Machine-learning estimates, not calculations

{"formula": "Cmcm HfGe2(010) on P63/m Nb3Te4(10-10)", "xc": "ML-r2SCAN+rVV10", "work of separation (WoS) [J m-2]": 1.81}
{"formula": "Cu3Au(111) coating on HfC(001)", "xc": "ML-r2SCAN+rVV10", "remark": "this method has passed no lab check, and failed one on pairs that react", "interfacial cleavage energy [J m-2]": 2.34}
{"formula": "NiAl(110) coating on WSi2(101)", "xc": "ML-r2SCAN+rVV10", "remark": "this method has passed no lab check, and failed one on pairs that react", "interfacial cleavage energy [J m-2]": 3.52}
{"formula": "Pmmn Cu3Sn(021) on Fm-3m Al(100)", "xc": "ML-r2SCAN+rVV10", "work of separation (WoS) [J m-2]": 2.12}
{"formula": "R-3c NdAlO3(11-20) with a P21/c Ba2TiO4(10-1) overlayer", "xc": "ML-r2SCAN+rVV10", "work of separation (WoS) [J m-2]": 1.69}
{"formula": "Sb(0001) on YVO4(100) (zircon structure)", "xc": "ML-r2SCAN+rVV10", "remark": "this method failed a lab check: a work of adhesion's change between two substrates", "interfacial cleavage energy [J m-2]": 0.36}
{"formula": "R-3m Bi2Te3(0001) with a P63/mmc WSe2(0001) overlayer", "xc": "ML-r2SCAN+rVV10", "work of separation (WoS) [J m-2]": 0.27}
{"formula": "R-3m Pt3Te4(0001) on Im-3m Ta(111)", "xc": "ML-r2SCAN+rVV10", "work of separation (WoS) [J m-2]": 2.34}
{"formula": "P63/mcm Ti5Si3(10-10) on Immm RbO(011)", "xc": "ML-r2SCAN+rVV10", "remark": "this method failed a lab check: work of separation", "work of separation (WoS) [J m-2]": 0.54}
{"formula": "P-62m Pd2Ge(11-21) on P21/c MoO2(10-1)", "xc": "ML-r2SCAN+rVV10", "work of separation (WoS) [J m-2]": 1.21}
{"formula": "Fm-3m Pt(100) on P21/m ZrTe3(001)", "xc": "ML-r2SCAN+rVV10", "work of separation (WoS) [J m-2]": 1.87}
{"formula": "Pca21 CoAsS(010) with a Pnma LaScO3(100) overlayer", "xc": "ML-r2SCAN+rVV10", "work of separation (WoS) [J m-2]": 1.08}